Machine-learning estimates, not calculations

| crystal | functional | remark | work of separation [J/m²] |
|---|---|---|---|
| HfGe₂ (010) on a Be (0001) substrate | ML-predicted r2SCAN+rVV10 | - | 2.77 |
| InGaO₃ (101̄0) on a cubic SrZrO₃ (100) substrate | ML-predicted r2SCAN+rVV10 | - | 1.4 |
| ZrW₂ (100) on a rhombohedral LaAlO₃ (011̄2) substrate | ML-predicted r2SCAN+rVV10 | this method failed a lab check: work of separation | 2.84 |
| MoSi₂ (101) on a VN (100) substrate | ML-predicted r2SCAN+rVV10 | - | 1.79 |